Machine-learning estimates, not calculations

| formula | case | functional | E_b (Ca_Ga⁻¹ + Hᵢ⁺¹ → (Ca_Ga–Hᵢ)⁰, positive = bound) [eV] |
|---|---|---|---|
| zinc-blende gallium arsenide | Hᵢ–Ca_Ga | surrogate hybrid DFT (HSE06) | 0.79 |